# Output of a DFT surrogate for materials that may not exist (not simulated directly)

We ran ML-HSE06 with spin–orbit coupling on In0.875Ga0.125As0.25P0.75/AlAs0.9375P0.0625 on GaP0.4375Sb0.5625(001) (remark: this method failed a lab check) and found that its conduction band step from In0.875Ga0.125As0.25P0.75 to AlAs0.9375P0.0625 is 0.39 eV.
When the junction between Ge and Ge0.53125Si0.46875 on a (110) Si0.75Ge0.25 substrate is calculated with ML-HSE06 with spin–orbit coupling (remark: this method failed a lab check), the conduction band step from Ge to Si0.46875Ge0.53125 is -0.07 eV.
We ran ML-HSE06 with spin–orbit coupling on the junction between MgO and Ga0.125Al0.875N on a (0001) In0.1875Ga0.8125N substrate (remark: this method failed a lab check) and found that its conduction band step from MgO to Al0.875Ga0.125N is -0.05 eV.
We ran ML-HSE06 with spin–orbit coupling on the junction between CdSe0.9375S0.0625 and Ge0.875Si0.125 on a (001) InAs substrate (remark: this method failed a lab check) and found that its conduction band step from CdS0.0625Se0.9375 to Si0.125Ge0.875 is -0.03 eV.
When In0.125Ga0.875As0.625Sb0.375/In0.0625Al0.1875Ga0.75As0.8125Sb0.1875 on AlP0.6875Sb0.3125(001) is calculated with ML-HSE06 with spin–orbit coupling (remark: this method failed a lab check), the conduction band step from In0.125Ga0.875As0.625Sb0.375 to In0.0625Al0.1875Ga0.75As0.8125Sb0.1875 is 0.09 eV.
When the junction between GaP0.9375As0.0625 and Si0.40625Ge0.53125Sn0.0625 on a (001) Si0.5Ge0.5 substrate is calculated with ML-HSE06 with spin–orbit coupling (remark: this method failed a lab check), the conduction band step from GaAs0.0625P0.9375 to Si0.40625Ge0.53125Sn0.0625 is -0.08 eV.
We ran ML-HSE06 with spin–orbit coupling on GaSb/MgSe0.875Te0.125 on GaSb(001) (remark: this method failed a lab check) and found that its conduction band step from GaSb to MgSe0.875Te0.125 is 0.33 eV.
When ZnTe/CdS0.1875Se0.8125 on Zn0.125Cd0.875Te(001) is calculated with ML-HSE06 with spin–orbit coupling (remark: this method failed a lab check), the conduction band step from ZnTe to CdS0.1875Se0.8125 is -1.12 eV.
When the junction between Ga0.5625In0.4375As and GaSb0.4375As0.5625 on a (001) In0.75Al0.25As substrate is calculated with ML-HSE06 with spin–orbit coupling (remark: this method failed a lab check), the conduction band step from In0.4375Ga0.5625As to GaAs0.5625Sb0.4375 is 0.35 eV.
We ran ML-HSE06 with spin–orbit coupling on the junction between InP0.6875As0.3125 and Hg0.25Cd0.75S0.8125Te0.1875 on a (001) In0.3125Ga0.6875Sb substrate (remark: this method failed a lab check) and found that its conduction band step from InAs0.3125P0.6875 to Hg0.25Cd0.75S0.8125Te0.1875 is -0.05 eV.
When the junction between In0.6875Al0.3125As0.875P0.125 and Al0.6875Ga0.3125As0.9375P0.0625 on a (001) InP substrate is calculated with ML-HSE06 with spin–orbit coupling (remark: this method failed a lab check), the conduction band step from In0.6875Al0.3125As0.875P0.125 to Al0.6875Ga0.3125As0.9375P0.0625 is 0.38 eV.
When the junction between Ga0.0625In0.9375As and Ga0.375In0.625As on a (001) GaAs substrate is calculated with ML-HSE06 with spin–orbit coupling (remark: this method failed a lab check), the conduction band step from In0.9375Ga0.0625As to In0.625Ga0.375As is 0.14 eV.
We ran ML-HSE06 with spin–orbit coupling on the junction between Al0.6875In0.3125P and ZnS0.3125Se0.5Te0.1875 on a (001) GaAs0.9375P0.0625 substrate (remark: this method failed a lab check) and found that its conduction band step from In0.3125Al0.6875P to ZnS0.3125Se0.5Te0.1875 is 0.06 eV.
When the junction between Hg0.125Zn0.75Mg0.125S and Ga0.9375Al0.0625As on a (001) GaSb substrate is calculated with ML-HSE06 with spin–orbit coupling (remark: this method failed a lab check), the conduction band step from Hg0.125Zn0.75Mg0.125S to Al0.0625Ga0.9375As is -0.17 eV.
We ran ML-HSE06 with spin–orbit coupling on the junction between AlSb0.5As0.5 and Ga0.3125Al0.6875Sb on a (110) Ge substrate (remark: this method failed a lab check) and found that its conduction band step from AlAs0.5Sb0.5 to Al0.6875Ga0.3125Sb is 0.00 eV.
We ran ML-HSE06 with spin–orbit coupling on the junction between Cd0.5Zn0.5Se and Al0.6875Ga0.3125As0.5Sb0.5 on a (001) GaSb substrate (remark: this method failed a lab check) and found that its conduction band step from Zn0.5Cd0.5Se to Al0.6875Ga0.3125As0.5Sb0.5 is 0.74 eV.
When the junction between Ge0.25Si0.75 and GaAs on a (001) GaAs substrate is calculated with ML-HSE06 with spin–orbit coupling (remark: this method failed a lab check), the conduction band step from Si0.75Ge0.25 to GaAs is 0.45 eV.
When Si0.28125Ge0.71875/Si0.15625Ge0.84375 on Ge(110) is calculated with ML-HSE06 with spin–orbit coupling (remark: this method failed a lab check), the conduction band step from Si0.28125Ge0.71875 to Si0.15625Ge0.84375 is 0.02 eV.
When the junction between In0.1875Al0.6875Ga0.125As and Ge on a (001) Ge substrate is calculated with ML-HSE06 with spin–orbit coupling (remark: this method failed a lab check), the conduction band step from In0.1875Al0.6875Ga0.125As to Ge is -0.19 eV.
When Zn0.5625Mg0.4375S/Zn0.75Mg0.25S on Zn0.875Mg0.125S(110) is calculated with ML-HSE06 with spin–orbit coupling (remark: this method failed a lab check), the conduction band step from Zn0.5625Mg0.4375S to Zn0.75Mg0.25S is -0.08 eV.
When the junction between GaSb and Al0.625Ga0.375As0.0625Sb0.9375 on a (110) InP substrate is calculated with ML-HSE06 with spin–orbit coupling (remark: this method failed a lab check), the conduction band step from GaSb to Al0.625Ga0.375As0.0625Sb0.9375 is 0.03 eV.
When the junction between Al0.875In0.125As and Te0.8125Si0.1875 on a (110) GaAs substrate is calculated with ML-HSE06 with spin–orbit coupling (remark: this method failed a lab check), the conduction band step from In0.125Al0.875As to Si0.1875Te0.8125 is -0.30 eV.
We ran ML-HSE06 with spin–orbit coupling on In0.4375Al0.5625As0.4375P0.5625/Al0.25Ga0.75As on InP(001) (remark: this method failed a lab check) and found that its conduction band step from In0.4375Al0.5625As0.4375P0.5625 to Al0.25Ga0.75As is -0.26 eV.
When the junction between Cd0.75Zn0.25Se and Hg0.25Cd0.5625Mg0.1875Se on a (001) InP substrate is calculated with ML-HSE06 with spin–orbit coupling (remark: this method failed a lab check), the conduction band step from Zn0.25Cd0.75Se to Hg0.25Cd0.5625Mg0.1875Se is -0.27 eV.
We ran ML-HSE06 with spin–orbit coupling on CdTe/GaAs0.0625Sb0.9375 on CdTe(001) (remark: this method failed a lab check) and found that its conduction band step from CdTe to GaAs0.0625Sb0.9375 is -0.48 eV.
We ran ML-HSE06 with spin–orbit coupling on the junction between GaSb0.3125As0.6875 and In0.75Ga0.25As0.875P0.125 on a (001) InAs substrate (remark: this method failed a lab check) and found that its conduction band step from GaAs0.6875Sb0.3125 to In0.75Ga0.25As0.875P0.125 is -0.24 eV.
When the junction between AlSb0.9375As0.0625 and ZnTe0.625Se0.375 on a (110) InAs0.5625P0.4375 substrate is calculated with ML-HSE06 with spin–orbit coupling (remark: this method failed a lab check), the conduction band step from AlAs0.0625Sb0.9375 to ZnSe0.375Te0.625 is -0.24 eV.
When the junction between AlSb0.1875As0.8125 and Al0.25Ga0.75As0.5625Sb0.4375 on a (001) In0.3125Ga0.6875P substrate is calculated with ML-HSE06 with spin–orbit coupling (remark: this method failed a lab check), the conduction band step from AlAs0.8125Sb0.1875 to Al0.25Ga0.75As0.5625Sb0.4375 is 0.32 eV.
We ran ML-HSE06 with spin–orbit coupling on the junction between In0.1875Ga0.8125As0.0625Sb0.9375 and In0.1875Al0.8125As0.8125Sb0.1875 on a (110) GaSb substrate (remark: this method failed a lab check) and found that its conduction band step from In0.1875Ga0.8125As0.0625Sb0.9375 to In0.1875Al0.8125As0.8125Sb0.1875 is 0.02 eV.
When the junction between InP0.9375As0.0625 and Zn0.4375Hg0.5625Se on a (001) InP substrate is calculated with ML-HSE06 with spin–orbit coupling (remark: this method failed a lab check), the conduction band step from InAs0.0625P0.9375 to Hg0.5625Zn0.4375Se is -0.66 eV.
We ran ML-HSE06 with spin–orbit coupling on the junction between Ga0.875In0.125N and AlN on a (10−10) GaN substrate (remark: this method failed a lab check) and found that its conduction band step from In0.125Ga0.875N to AlN is 1.49 eV.
We ran ML-HSE06 with spin–orbit coupling on the junction between GaN and In0.25Al0.125Ga0.625N on a (10−10) Al0.375Ga0.625N substrate (remark: this method failed a lab check) and found that its conduction band step from GaN to In0.25Al0.125Ga0.625N is -0.51 eV.